Estimated by a model fitted to DFT

## θ-Al2O3 [C2/m], strontium substituting for aluminum next to tantalum at an aluminum site
estimated HSE06 results
binding energy (positive if they attract) (Fermi level at the valence band's top): -0.41 eV

## β-Si3N4 [P63/m], La in place of one Si atom paired with a Mn atom occupying a Si site
ML-estimated HSE06 results
complex binding energy, La_Si(+1) + Mn_Si(+1) → La_Si–Mn_Si(+2): 0.3 eV

## monoclinic HfO2, potassium atom at an interstitial site paired with interstitial sodium
surrogate HSE06 results
remark: shallow levels aren't counted
thermodynamic +2/0 level above the valence band: 5.16 eV

## monoclinic ZrO2, Sc_Zr-C_i pair
surrogate HSE06 results
remark: shallow levels aren't counted
location of ε(-1/-2) above the valence band edge: 3.88 eV

## quartz-type GeO2, interstitially diffusing Mo in charge state +4
ML-r2SCAN results
rate-limiting migration barrier: 1.25 eV

## CaF2 [Fm-3m], P at a site normally held by Ca in the first coordination shell of the C_F substitutional defect
ML-estimated HSE06 results
remark: shallow levels aren't counted
transition level above valence band (+4/+3): 3.55 eV

## Si-I, Nb_Si-Cr_i pair
estimated HSE06 results
remark: shallow levels aren't counted
+1/0 thermodynamic level (from VBM): 1.13 eV

## zinc-blende BAs, interstitial Mn, q = 0
surrogate r2SCAN results
migration energy: 1.73 eV

## wurtzite AlN, As on N's site next to interstitial H
ML-HSE06 results
defect-pair binding energy for As_N(0) + H_i(-1) → As_N–H_i(-1): 0.28 eV

## monoclinic Ga₂O₃, indium incorporated on the gallium sublattice next to a vanadium interstitial defect
ML-predicted HSE06 hybrid DFT results
pair binding energy (neutral defects, energy released on pairing): 0.16 eV

## wurtzite ZnO, Si at a Zn site paired with a Ti_Zn substitution
ML-HSE06 results
remark: shallow levels aren't counted
transition level for +4/+3 relative to the VBM: 1.51 eV

## HfZrO4 [Pc], nearest-neighbour configuration of a single O interstitial and one Y atom in place of a host Hf atom, an ordered alloy
ML-predicted HSE06 results
fixed-charge binding energy (q = -1): 0.28 eV

## In2O3 [Ia-3], Cr_int [+4], bixbyite
ML-r2SCAN results
migration barrier: 1.54 eV

## rutile SnO2, Sb_Sn substitution paired with a W_Sn substitution
ML-estimated HSE06 results
pair binding energy at total charge +2: -0.33 eV

## wurtzite GaN, Ca_Ga-Hf_Ga complex
ML-HSE06 results
binding energy with the Fermi level at the conduction band's bottom: 0.57 eV

## ZnTe [F-43m], germanium migration by the interstitial mechanism, zinc-blende, charge +1
surrogate r2SCAN results
activation energy for migration: 0.57 eV